Crystal & Functional & Remark & n-type Schottky barrier height [eV] \\
\hline
monolayer PdS2 on Tl(0001) & ML-r²SCAN+rVV10 with HSE06 band edges & this method failed a lab check & 0.43 \\
MoSi$_2$(110) contact to monolayer Sb$_2$Te$_3$ & ML-r²SCAN+rVV10 with HSE06 band edges & this method failed a lab check & -0.24 \\
monolayer BiOCl on PtTe & ML-r²SCAN+rVV10 with HSE06 band edges & this method failed a lab check & 0.15 \\
ZrN(100) contact to monolayer PtSe$_2$ & ML-r²SCAN+rVV10 with HSE06 band edges & this method failed a lab check & 0.67 \\
NiTe$_2$ contact to monolayer WS$_2$ & ML-r²SCAN+rVV10 with HSE06 band edges & this method failed a lab check & 0.84 \\
NbC(100) contact to monolayer PtSe$_2$ & ML-r²SCAN+rVV10 with HSE06 band edges & this method failed a lab check & 0.55 \\
Ag(110) contact to monolayer α-In$_2$Se$_3$ (tetrahedral In down) & ML-r²SCAN+rVV10 with HSE06 band edges & this method failed a lab check & 0.11 \\
monolayer WSe2 on Ti2CCl2 & ML-r²SCAN+rVV10 with HSE06 band edges & this method failed a lab check & 1.25 \\
monolayer HfS2 on Ni(100) & ML-r²SCAN+rVV10 with HSE06 band edges & this method failed a lab check & 0.43 \\
monolayer arsenene on ZrTe2 & ML-r²SCAN+rVV10 with HSE06 band edges & this method failed a lab check & 1.35 \\
Ru(11$\bar{2}$0) contact to monolayer BiOBr & ML-r²SCAN+rVV10 with HSE06 band edges & this method failed a lab check & -0.52 \\
Ti$_2$CCl$_2$ contact to monolayer h-BN & ML-r²SCAN+rVV10 with HSE06 band edges & this method failed a lab check & 3.68 \\
Y(0001) contact to monolayer ZrS$_2$ & ML-r²SCAN+rVV10 with HSE06 band edges & this method failed a lab check & 0.44 \\
Tl(0001) contact to monolayer BiOI & ML-r²SCAN+rVV10 with HSE06 band edges & this method failed a lab check & -0.57 \\
monolayer PdSe2 on TiSe2 & ML-r²SCAN+rVV10 with HSE06 band edges & this method failed a lab check & 1.61 \\
Pt(111) contact to monolayer MoSe$_2$ & ML-r²SCAN+rVV10 with HSE06 band edges & this method failed a lab check & 1.02 \\